compound	symmetry	method	estimated bandgap [eV]
LiReO4	P-1	ML-r2SCANh	5.53